crystal & space group & case & method & remark & result \\
\hline
V6O (vanadium oxide) & P4_2/mnm & - & ML-r2SCAN meta-GGA & - & modulus of elasticity in shear 86 GPa \\
AlBi5S7Te4Ti2 & P-3m1 & - & ML-r2SCAN meta-GGA & without LO-TO splitting & highest-frequency Γ mode without LO–TO splitting 384 cm⁻¹ \\
interface of Y0.5La0.5ScO3 with NaSbO3 on SrTiO3(001) & - & - & an ML model of a dielectric-dependent hybrid+SOC & this method failed a lab check & conduction band offset Ec(NaSbO3) − Ec(La0.5Y0.5ScO3) -3.83 eV \\
KNaSTeZn & Pm & - & ML-r²SCAN and r²SCAN+rVV10 & - & electronic contribution to the dielectric constant 4.70 \\
AlCaN3Si & P2_1 & - & ML-r2SCAN meta-GGA & - & static εr 11.0 \\
amorphous Ti29Hf28Al24Si19 oxide & - & - & ML-r²SCAN with HSE06's shift & a learned potential made the glass; this method failed a lab check & estimated Eg (Tauc) 4.39 eV \\
MgF2 (magnesium fluoride) & R-3m & migration of the Mg vacancy, ion charge: 2, path: the easiest & ML-HSE06 on a learned potential's paths & - & migration energy barrier 0.95 eV \\
Ta6Cd2C (tantalum cadmium carbide) & P-62m & - & ML-r2SCAN meta-GGA & - & formation energy -0.02 eV per atom \\
Ba3Mg30Zn9Ga7 intermetallic & P2_1/m & - & ML-r2SCAN meta-GGA & - & intraband plasma frequency 2.97 eV \\
CeOP2S8Se3 & P-3m1 & - & ML-HSE06 hybrid DFT & - & estimated energy gap 1.34 eV \\
CaIr on an amorphous HfSiO4 substrate & - & - & ML-r2SCAN meta-GGA & a learned potential made the glass & unrelaxed work of separation 2.05 J/m² \\
TiB2 on In2AsP(001) & - & - & ML-r2SCAN meta-GGA & - & interface energy 1.99 J/m² \\